According to ML-r²SCAN, the neutral zinc vacancy (V_Zn) in BaPdZnSn2 (I-4m2) (Zn-rich) has a formation energy of 0.8 eV.
At the ML-r²SCAN level, the neutral iridium vacancy (V_Ir) in Ta3InIr8 (R3m) (Ir-rich) shows a formation energy of 1.7 eV.
At the ML-r²SCAN level, a neutral W vacancy in W3TcAs8 (C2/m) (W-rich) shows a formation energy of 2.6 eV.
At the ML-r²SCAN level, a neutral Na vacancy in Na3Ba3Au2 (P-62m) (Na-rich) shows a formation energy of 0.3 eV.
At the ML-r²SCAN level, a neutral O vacancy in Ni3O (P-31c) (O-rich) shows a formation energy of 2.3 eV.
At the ML-r²SCAN level, the neutral tungsten vacancy (V_W) in Nb10W7 (C2/m) (W-rich) shows a formation energy of 3.2 eV.
At the ML-r²SCAN level, the neutral aluminum vacancy (V_Al) in Al9Ni2Pd7 (I4mm) (Al-rich) shows a formation energy of 1.1 eV.
According to ML-r²SCAN, a neutral Mo vacancy in TaMo8 (C2/m) (Mo-rich) has a formation energy of 3.1 eV.
According to ML-r²SCAN, the neutral oxygen vacancy (V_O) in ScAlSi3N4O3 (R-3) (O-rich) has a formation energy of 6.4 eV.
At the ML-r²SCAN level, the neutral zirconium vacancy (V_Zr) in Zr2Rh4C5 (R-3m) (Zr-rich) shows a formation energy of 4.9 eV.
According to ML-r2SCAN+rVV10, a neutral Al vacancy in AlIn3Bi2Sb2 (Cc) (Al-rich) has a formation energy of 1.7 eV.
According to ML-r²SCAN, the neutral nitrogen vacancy (V_N) in Ac2N2Se (C2/c) (N-rich) has a formation energy of 1.3 eV.
According to ML-HSE, the neutral oxygen vacancy (V_O) in AgScSi2O6 (Fm-3m) (O-rich) has a formation energy of 5.0 eV.
According to ML-r²SCAN, a neutral O vacancy in Rb5Sr3WV3O16 (P1) (O-rich) has a formation energy of 5.0 eV.
At the ML-r²SCAN level, the neutral oxygen vacancy (V_O) in BaSr2Ge3O9 (P-1) (O-rich) shows a formation energy of 3.2 eV.
At the ML-r²SCAN level, the neutral hydrogen vacancy (V_H) in BaZn2Si2O7·H2O (Aea2) (H-rich) shows a formation energy of 3.1 eV.